Estimated by a model fitted to DFT

Within ML-predicted r2SCAN+rVV10, Pm-3m ScAl3(110) on I4/mmm In(110) is found to have an interface separation energy of 1.88 J/m^2. cobalt monoboride (110) covered by tantalum triselenide (001) was studied in ML-predicted r2SCAN+rVV10, where its interface separation energy equals 1.67 J/m^2. Within ML-predicted r2SCAN+rVV10, tantalum borate (110) covered by YGe(001) (remark: this method failed a lab check: work of separation) is found to have an interface separation energy of 1.35 J/m^2. Within ML-predicted r2SCAN+rVV10, cobalt monogermanide (100) covered by cobalt disilicide (111) is found to have an interface separation energy of 2.67 J/m^2. Within ML-predicted r2SCAN+rVV10, dysprosium(0001) covered by Ta$_5$N$_6$(0001) is found to have an interface separation energy of 3.28 J/m^2. Within ML-predicted r2SCAN+rVV10, chromium tetraboride (101) covered by TmAu(100) is found to have an interface separation energy of 3.43 J/m^2. Within ML-predicted r2SCAN+rVV10, Ba$_2$ZnSb$_2$(010) covered by K$_2$PtS$_2$(001) is found to have an interface separation energy of 0.34 J/m^2. Fm-3m Cu(100) on P63/mmc Lu(0001) was studied in ML-predicted r2SCAN+rVV10, where its interface separation energy equals 3.37 J/m^2.